Please note that all values here are machine-learned estimates of the indicated method's results, not actual calculations or measurements. Some random noise has been added.

[ML-estimated r2SCAN+rVV10] The relaxed separation work (lower of the values for leaving the impurity on the film or on the substrate) for Sb(0001) bonded to S-ended Ti2SC(0001) (211 MAX structure) with 5.7e14 atoms/cm² of H in between (remark: this method has passed no lab check, and failed one on pairs that react) is about 0.4 J/m².
For a system consisting of the Co_i defect at an interface site in the Pd/Si(001) stack (remark: an idealized interface), the ML-estimated r2SCAN interfacial dopant segregation energy is about -1.5 eV.
ML-estimated r2SCAN+rVV10 predicts the relaxed work of separation (cost per unit area of detaching the film, with the impurity on the more favourable face) for Au(001)/IrSi(011) (MnP structure) with 12.0 atoms of O per square nanometre between film and substrate (remark: this method has passed no lab check, and failed one on pairs that react) to be 1.03 J/m2.
As for a single Te atom replacing Si immediately neighbouring F at a site normally held by Si in Si, the neutral binding energy (referenced to the two isolated neutral defects, positive if pairing is favoured) with ML-estimated HSE06 comes out at 2.5 eV.
Estimated defect-pair binding energy (all species neutral, positive for attraction) for the 1NN complex of substitutional Cr on the Zn site with a single Mo interstitial in zinc-blende ZnTe (ML-estimated HSE06): 2.5 eV.
The short answer is that the ML-estimated r2SCAN bulk-to-interface segregation energy for the Zn_Si substitutional defect at the interface of Si(001) with an overlayer of PdSn3 (remark: an idealized interface) is about -2.0 eV.
Our ML-estimated r2SCAN+rVV10 estimate of the impurity-modified work of separation for the Sr(111)/Ta2C(01-11) (anti-CdI2 structure) junction incorporating an amount of C equivalent to 0.78 ML (remark: this method has passed no lab check, and failed one on pairs that react) is 2.5 J/m2.
The interfacial segregation energy (energy at the preferred interface site, taking the semiconductor interior as zero) for an interstitial Cl atom placed at the VRh-on-Si(001) interface (remark: an idealized interface), according to ML-estimated r2SCAN, is about -2.8 eV.
ML-estimated r2SCAN predicts the interfacial segregation energy for one W atom in an interstitial position at the plane of contact between amorphous Al2O3 and Si(001) (remark: an idealized interface; a learned potential made the glass) to be about 0.14 eV.
In the ML-estimated HSE06 description of the complex formed when interstitial Au joins a complex of one vacancy and two Sn on adjoining lattice sites in Ge (remark: all defects neutral), the incremental interstitial binding energy is 4.0 eV.
For reference, the ML-estimated HSE06 binding energy (cost of moving the two defects far apart, all species neutral) for the 1NN complex of the Ag-on-Si substitution with the Ta-on-Si substitution in SiGe, ordered as zinc blende (the real alloy is random) is 1.11 eV.
The table lists the ML-estimated HSE06 binding energy (separated minus paired, all defects neutral) for the Fe-on-Zn substitution with a single Ag interstitial as its nearest neighbour in zinc-blende ZnS as 1.47 eV.
Evaluating the segregation energy (energy change on moving the dopant from inside the semiconductor to its most stable interface site) for one Mn atom in an interstitial position at an interface site in the Lu3Si5/Si(111) stack (remark: an idealized interface) with ML-estimated r2SCAN gives -1.25 eV.
For the nearest-neighbour pair of the Bi-on-P substitution and an extra N atom between lattice sites in GaP, the ML-estimated HSE06 association energy (energy released on pairing, with all species neutral) is 0.3 eV.
Next is Si on the O sublattice and Sc occupying one Ge site side by side in rutile GeO2, where ML-estimated HSE06 puts the defect-pair binding energy (all species neutral, positive for attraction) at about 0.6 eV.
The ML-estimated HSE06 functional places the neutral-pair binding energy (positive when the pair is more stable than its separate neutral parts) for a pair of adjacent defects in SiGe comprising W on the Ge sublattice and the F_Si substitutional defect at 2.06 eV.
The ML-estimated r2SCAN functional places the segregation energy (minimum dopant energy over interface sites minus its energy within the semiconductor) for the Hf5Ge3/Si(110) heterointerface hosting one B atom in an interstitial position (remark: an idealized interface) at -3.9 eV.
